Surrogate-model predictions

zinc-blende CdTe, S on interstitial sites with charge 0 / ML-estimated HSE06 / migration barrier: 0.63 eV
SnO (P4/nmm), C_i carrying total charge +2, tetragonal / estimated r2SCAN / diffusion barrier: 1.09 eV
Sc2O3 (Ia-3), Ni interstitial carrying total charge +1, bixbyite / ML-predicted HSE06 / migration enthalpy: 1.01 eV
YF3 (Pnma), La migration by the interstitial mechanism, orthorhombic, charge +3 / estimated r2SCAN / hopping barrier for long-range diffusion: 2.02 eV
TiO2, -5 state of Lu_Ti bound to a nearest-neighbour Ti vacancy, rutile / ML-estimated HSE06 / migration barrier: 2.18 eV
SrTiO3 (I4/mcm), +1 state of mobile interstitial F, tetragonal / ML-r2SCAN / migration barrier: 1.73 eV
LaAlO3 (R-3c), Zr_i, q = +4, rhombohedral / ML-estimated r2SCAN / diffusion barrier: 2.95 eV
fluorite CaF2, vacancy-assisted N on F sites (with V_F) carrying total charge -1 / ML-estimated r2SCAN / hopping barrier for long-range diffusion: 1.47 eV
ZnS (F-43m), Br migration by the interstitial mechanism, zinc-blende, charge -1 / estimated r2SCAN / activation energy for migration: 0.73 eV
LiTaO3 (R3c), interstitial Na diffusion, rhombohedral, charge +1 / ML-predicted HSE06 / activation energy for migration: 1.29 eV
C, I_i carrying total charge -1, diamond-cubic / estimated HSE06 / energy barrier for diffusion (excluding formation): 5.93 eV
Y2O3 (Ia-3), 0 state of S_O bound to a nearest-neighbour O vacancy, bixbyite / ML-predicted r2SCAN / diffusion barrier: 2.9 eV
SiC, C-site Li with an adjacent C vacancy, q = +1, 3C / estimated HSE06 / migration enthalpy: 4.75 eV
HfZrO4 (Pc), interstitial Au, q = +1, ordered ferroelectric / ML-r2SCAN / diffusion barrier: 1.25 eV
Cu2O, Al on interstitial sites with charge +1, cuprite / estimated r2SCAN / energy barrier for diffusion (excluding formation): 0.88 eV
rock-salt MgO, interstitially diffusing Fe with charge +3 / ML-HSE06 / migration barrier: 0.88 eV
GaAs (F-43m), I_As-V_As pair, q = +1, zinc-blende / surrogate r2SCAN / migration barrier: 2.94 eV
In2O3 (Ia-3), migration of interstitial Mn, bixbyite, charge +1 / ML-estimated HSE06 / migration energy: 0.83 eV
Al2O3 (C2/m), interstitial Sn atoms in the +2 charge state, θ-phase / ML-predicted HSE06 / rate-limiting migration barrier: 1.32 eV
β-Ga2O3, +1 state of Fe(i) / surrogate r2SCAN / migration energy: 0.11 eV
La2O3, Cd_i with charge 0, hexagonal / surrogate HSE06 / long-range migration barrier: 0.75 eV
Ni, Pt(Ni) diffusing via V(Ni), fcc / ML-r2SCAN / diffusion barrier: 1.44 eV
ZnSe (F-43m), Pd migration by the interstitial mechanism, zinc-blende, charge +1 / surrogate HSE06 / migration barrier: 0.32 eV
rhombohedral YOF, interstitial Ru atoms carrying total charge +1 / estimated HSE06 / kinetic barrier to long-range diffusion: 2.18 eV
AlN (P63mc), migration of interstitial bismuth, wurtzite, charge +1 / estimated r2SCAN / activation energy for migration: 1.28 eV
zinc-blende GaP, Ga-site Re with an adjacent Ga vacancy with charge +1 / ML-estimated HSE06 / long-range migration barrier: 2.59 eV
zinc-blende GaSb, +2 state of mobile interstitial Sr / ML-r2SCAN / long-range migration barrier: 1.34 eV
ZrO2 (P21/c), Al interstitial [+1], monoclinic / ML-HSE06 / migration barrier: 2.32 eV
NiSi2, C_Si + V_Si complex, fluorite-type / ML-estimated r2SCAN / kinetic barrier to long-range diffusion: 1.61 eV
Pt (Fm-3m), H atom at an interstitial site, fcc / ML-estimated r2SCAN / activation energy for migration: 0.7 eV
BAs, Sr on the B site paired with a B vacancy, q = 0, zinc-blende / surrogate HSE06 / hopping barrier for long-range diffusion: 3.74 eV
HfO2 (Pca21), diffusing P interstitials in the +1 charge state, polar orthorhombic / ML-r2SCAN / activation energy for migration: 1.12 eV